These calculated values have been blurred a little, so none is exact

Within approximate HSE06, Ti on Mg's site next to a vacancy of Mg in MgO (Fm-3m) is found to have a (0/+) defect level above the top of the valence band of 0.57 eV.
Within approximate HSE06, a defect pair of a carbon-on-silicon substitution and a sulfur-on-oxygen substitution in α-quartz SiO2 (P3221) (remark: C_Si–S_O can rearrange into a lower defect) is found to have a pairing energy ((C_{Si}–S_{O})⁻ formed from C_{Si}⁰ + S_{O}⁰ + e⁻, energy released on pairing) of 1.76 eV.
Within approximate HSE06, a defect pair of a nitrogen-on-oxygen substitution and a vacant aluminum site in theta-Al2O3 (C2/m) (remark: N_O–v_Al(+4) may not be converged; N_O–v_Al can rearrange into a lower defect; the host may rearrange around v_Al(+1)) is found to have a pairing energy ((N_{O}–Va_{Al})⁴⁺ formed from N_{O}³⁺ + Va_{Al}⁺, energy released on pairing) of 6.23 eV.
Within approximate HSE06, Lu on Hf's site next to Ti on Hf's site in monoclinic HfO2 (P21/c) is found to have a (2−/−) defect level above the top of the valence band of 3.89 eV.
Cl on O's site next to a vacancy of O in monoclinic ZrO2 (P21/c) was studied in approximate HSE06, where its pairing energy ((Cl_{O}–Va_{O})²⁻ formed from Cl_{O}⁻ + Va_{O}⁻, energy released on pairing) equals 0.09 eV.
Within approximate HSE06, O on N's site next to interstitial N in wurtzite GaN (P63mc) (remark: O_N–N_i(-2) has rearranged away from the named sites) is found to have a (2−/0) defect level above the top of the valence band of 2.3 eV.
Within approximate r2SCAN, vacancy-assisted diffusion of substitutional sulfur on selenium sites in ZnSe (q=+2) is found to have a migration barrier in all three dimensions of 1.68 eV.
S on O's site next to a vacancy of Ga in β-Ga2O3 (C2/m) was studied in approximate HSE06 (remark: S_O–v_Ga can rearrange into a lower defect; v_Ga can rearrange into a lower defect), where its pairing energy (neutral defects, energy released on pairing) equals 4.04 eV.
A defect pair of an interstitial fluorine atom and an interstitial fluorine atom in bixbyite In2O3 was studied in approximate HSE06 (remark: F_i–F_i can rearrange into a lower defect; F_i can rearrange into a lower defect), where its pairing energy ((F_{i}–F_{i})²⁻ formed from F_{i}⁻ + F_{i}⁻, energy released on pairing) equals -0.37 eV.
Within approximate HSE06, a defect pair of a lanthanum-on-hafnium substitution and a vacant oxygen site in zircon-type HfSiO4 is found to have a pairing energy ((La_{Hf}–Va_{O})³⁻ formed from La_{Hf}⁻ + Va_{O}²⁻, energy released on pairing) of -0.43 eV.
Within approximate HSE06, a defect pair of a phosphorus-on-carbon substitution and a vacant silicon site in 4H-SiC (remark: P_C–v_Si(-1) can rearrange into a lower defect; P_C–v_Si can rearrange into a lower defect) is found to have a (2−/−) defect level below the bottom of the conduction band of 0.78 eV.
Within approximate HSE06, a defect pair of substitutional gallium and an interstitial carbon atom in Si is found to have a (−/0) defect level above the top of the valence band of 0.22 eV.
A defect pair of gallium on the arsenic site and a silicon-on-arsenic substitution in GaAs was studied in approximate HSE06, where its pairing energy ((Ga_{As}–Si_{As})⁺ formed from Ga_{As}⁺ + Si_{As}⁻ + h⁺, energy released on pairing) equals 0.13 eV.
Within approximate HSE06, Al on Ti's site next to Ga on Ti's site in rutile TiO2 (P42/mnm) (remark: sensitive to the host's soft mode; the host may rearrange around Al_Ti–Ga_Ti(+1)) is found to have a pairing energy ((Al_{Ti}–Ga_{Ti})⁺ formed from Al_{Ti}⁺ + Ga_{Ti}⁰, energy released on pairing) of 0.53 eV.
Within approximate HSE06, a defect pair of a nitrogen-on-oxygen substitution and an antimony-on-tin substitution in tetragonal rutile SnO2 (remark: N_O–Sb_Sn(+6) may not be converged; the host may rearrange around N_O–Sb_Sn(+6); N_O(+5) can rearrange into a lower defect; N_O(+5) may not be converged; the host may rearrange around N_O(+5)) is found to have a pairing energy (p-type limit, EF = Ev, energy released on pairing) of -0.41 eV.
Within approximate HSE06, a defect pair of a nitrogen-on-oxygen substitution and a nitrogen-on-oxygen substitution in A-type La2O3 (remark: N_O–N_O(+4) may not be converged; a level of N_O–N_O may be missing) is found to have a (3+/4+) defect level above the top of the valence band of 1.54 eV.
Zr_{i} diffusion in BN (P63/mmc) (hexagonal, q=+2, unpaired electrons: 2) was studied in approximate r2SCAN, where its barrier to migration along the (0 0 1) plane equals 1.04 eV.
N on O's site next to Sr on Hf's site in HfZrO4 (Pc) (an ordered alloy) was studied in approximate HSE06, where its pairing energy ((N_{O}–Sr_{Hf})⁺ formed from N_{O}³⁺ + Sr_{Hf}²⁻, energy released on pairing) equals 1.7 eV.
Within approximate HSE06, a defect pair of a boron-on-aluminum substitution and a zirconium-on-aluminum substitution in AlN is found to have a pairing energy (p-type limit, EF = Ev, energy released on pairing) of -0.04 eV.
Within approximate HSE06, a defect pair of an arsenic-on-silicon substitution and a vacant germanium site in zinc-blende SiGe (chemically ordered alloy) (remark: As_Si–v_Ge(-2) can rearrange into a lower defect; v_Ge(-3) can rearrange into a lower defect) is found to have a pairing energy (n-type limit, EF = Ec, energy released on pairing) of 1.75 eV.
Within approximate r2SCAN, Mo migration by the interstitial mechanism in Ge (Fd-3m) (diamond-cubic, charge 0) (remark: At the highest saddle the closed shell isn't the lowest electronic state; If the spin changes on the way, to 2 unpaired electrons, the barrier in r2SCAN in the smaller cell could be as low as 0.80 eV; If the spin changes on the way, to 4 unpaired electrons, the barrier in r2SCAN could be as low as 0.80 eV; If the spin changes on the way, to 4 unpaired electrons, the barrier in HSE06 could be as low as 0.87 eV) is found to have a migration barrier in all three dimensions of 0.99 eV.
O on N's site next to a vacancy of N in beta-Si3N4 (P63/m) was studied in approximate HSE06 (remark: the host may rearrange around O_N(0)), where its pairing energy (neutral defects, energy released on pairing) equals 2.46 eV.